# Neural-network predictions for known or invented materials (not calculations)

Calculations on single-layer WS2 on an Y(10-10) electrode with ML-r2SCAN+rVV10 with HSE06 band edges (remark: this method failed a lab check) yield a Schottky barrier height for electrons of 0.6 eV.

With ML-r2SCAN+rVV10 with HSE06 band edges, we obtain for single-layer arsenene on a Ga(010) electrode (remark: this method failed a lab check) a Schottky barrier height for electrons of 0.7 eV.

With ML-r2SCAN+rVV10 with HSE06 band edges, we obtain for single-layer MoSSe (S side down) on a TiTe2 electrode (remark: this method failed a lab check) a Schottky barrier height for electrons of 0.6 eV.

With ML-r2SCAN+rVV10 with HSE06 band edges, we obtain for single-layer ZrS2 on a RuAl(110) electrode (remark: this method failed a lab check) a Schottky barrier height for electrons of 0.6 eV.

With ML-r2SCAN+rVV10 with HSE06 band edges, we obtain for single-layer MoS2 on an AuAl2(111) electrode (remark: this method failed a lab check) a Schottky barrier height for electrons of 0.5 eV.

With ML-r2SCAN+rVV10 with HSE06 band edges, we obtain for single-layer MoSSe (S side down) on a CoSi2(110) electrode (remark: this method failed a lab check) a Schottky barrier height for electrons of 0.5 eV.

Calculations on single-layer WSSe (S side down) on a Co(10-10) electrode with ML-r2SCAN+rVV10 with HSE06 band edges (remark: this method failed a lab check) yield a Schottky barrier height for electrons of 0.6 eV.

Calculations on single-layer GaTe on a Bi(0001) electrode with ML-r2SCAN+rVV10 with HSE06 band edges (remark: this method failed a lab check) yield a Schottky barrier height for electrons of 0.4 eV.

With ML-r2SCAN+rVV10 with HSE06 band edges, we obtain for single-layer arsenene on a Ti(0001) electrode (remark: this method failed a lab check) a Schottky barrier height for electrons of 1.1 eV.

Calculations on monolayer WSSe (Se side down) on NbSe2 with ML-r2SCAN+rVV10 with HSE06 band edges (remark: this method failed a lab check) yield a Schottky barrier height for electrons of 2.0 eV.

Calculations on single-layer SnO on a TiTe2 electrode with ML-r2SCAN+rVV10 with HSE06 band edges (remark: this method failed a lab check) yield a Schottky barrier height for electrons of 2.7 eV.

Calculations on single-layer WSe2 on a Fe(110) electrode with ML-r2SCAN+rVV10 with HSE06 band edges (remark: this method failed a lab check) yield a Schottky barrier height for electrons of 0.8 eV.

Calculations on single-layer SnSe2 on a V(110) electrode with ML-r2SCAN+rVV10 with HSE06 band edges (remark: this method failed a lab check) yield a Schottky barrier height for electrons of 0.6 eV.

With ML-r2SCAN+rVV10 with HSE06 band edges, we obtain for single-layer GaS on a ZrSiTe electrode (remark: this method failed a lab check) a Schottky barrier height for electrons of 1.3 eV.

With ML-r2SCAN+rVV10 with HSE06 band edges, we obtain for monolayer arsenene on VN(100) (remark: this method failed a lab check) a Schottky barrier height for electrons of 0.3 eV.

Calculations on single-layer α-In2Se3 (tetrahedral In down) on a Ca2N electrode with ML-r2SCAN+rVV10 with HSE06 band edges (remark: this method failed a lab check) yield a Schottky barrier height for electrons of 0.3 eV.